formula	method	remark	work of separation [J/m²]
Au(001) on Ta3N5(011) (pseudobrookite structure)	ML-r²SCAN+rVV10	this method failed a lab check	1.1
tantalum(110) in contact with olivine-structured beryllium aluminate (100)	ML-r²SCAN+rVV10	this method failed a lab check	2.1
rhenium(0001) in contact with B-terminated CuAl2-structured dimolybdenum boride (001)	ML-r²SCAN+rVV10	this method failed a lab check	5.3
Ni(111) on Al-ended AlB2(10−14) (aluminium diboride structure)	ML-r²SCAN+rVV10	this method failed a lab check	3.6
cobalt aluminide (110) in contact with titanium dioxide (110) (rutile type)	ML-r²SCAN+rVV10	this method failed a lab check	1.4
nickel monoaluminide (110) in contact with C-terminated antiperovskite-structured Ti3AlC(001)	ML-r²SCAN+rVV10	this method failed a lab check	3.0
thallium(0001) in contact with antifluorite-structured sodium oxide (110)	ML-r²SCAN+rVV10	this method failed a lab check	0.7
potassium(110) in contact with rutile-structured tin dioxide (100)	ML-r²SCAN+rVV10	this method failed a lab check	1.3
NiAl(110) on TiO2(110) (brookite structure)	ML-r²SCAN+rVV10	this method failed a lab check	1.0
thallium(0001) in contact with Ga-terminated 211 MAX-structured Ti2GaC(0001)	ML-r²SCAN+rVV10	this method failed a lab check	1.3
Pt(111) on Mo2N(101) (anti-anatase structure)	ML-r²SCAN+rVV10	this method failed a lab check	3.8
iridium(001) in contact with C-terminated ζ-Fe2N-structured ditungsten carbide (110)	ML-r²SCAN+rVV10	this method failed a lab check	4.5